Every entry in this file is a machine-learned estimate of what the listed functional would return, not a calculated or measured result. Some random noise has been added.

At the estimated HSE06 level, the binding energy (cost of moving the two defects far apart, all species neutral) for the 1NN complex of an interstitial Ru atom with N at an interstitial site in zinc-blende ZnS is 3.70 eV.
Estimated HSE06 | one Ti atom in an interstitial position added to a cluster of three Sn substituted next to a vacancy in silicon | attachment energy (one extra neutral interstitial joining a neutral cluster, positive if bound) | 1.7 eV
With the estimated r2SCAN functional, the interfacial segregation energy (energy at the preferred interface site, taking the semiconductor interior as zero) for an extra Hf atom between lattice sites at the interface between Ni2Si and SiGe(110) (remark: an idealized interface) works out to -2.4 eV.
Next is the S_Si substitutional defect at the interface between VGe2 (CrSi2 type) and Si(110) (remark: an idealized interface), where estimated r2SCAN puts the energy of segregation (dopant at the optimal interface site minus dopant in the semiconductor) at -2.9 eV.
Turning to the nearest-neighbour pair of an adsorbed Ag atom and a single B atom replacing W in monolayer WSe2, the estimated HSE06 defect-pair binding energy (all species neutral, positive for attraction) amounts to 2.2 eV.
At the estimated HSE06 level, the pair binding energy (neutral charge states, negative if unbound) for ZnSe with an interstitial Au atom sitting right next to B on the Zn sublattice is 1.81 eV.
For the relaxed separation energy per unit area for La(111) on B-ended aluminium diboride-type ZrB2(0001) with 1.0e15 O atoms per square centimetre trapped beneath the film (remark: not checked against measurements), the estimated r2SCAN value is 0.4 J/m².
Going by estimated r2SCAN, the segregation energy per dopant atom for a substitutional Ge atom at the interface of Si(110) with an overlayer of FeCo2Si (Heusler type) (remark: an idealized interface) should be 0.0 eV.
[estimated r2SCAN] The relaxed separation energy per unit area for an interface holding N at 1/3 monolayer coverage between CuPd(110) and PbF2(111) (fluorite structure) (remark: not checked against measurements) is 0.1 J/m².
In this work, the neutral binding energy (referenced to the two isolated neutral defects, positive if pairing is favoured) for SnO (P4/nmm) containing an extra Cl atom between lattice sites and W occupying one Sn site as nearest neighbours at the estimated HSE06 level is about 1.7 eV.
Turning to a pair of adjacent defects in SiGe, ordered as zinc blende (the real alloy is random) comprising F at an interstitial site and the vanadium-on-Si substitution, the estimated HSE06 pair binding energy (neutral charge states, negative if unbound) amounts to 2.53 eV.
The estimated r2SCAN value of the dopant segregation energy (positive if the dopant prefers the semiconductor interior to every interface site) for an interstitial Sc atom where Tl meets SiGe(110) (remark: an idealized interface) is about -2.2 eV.
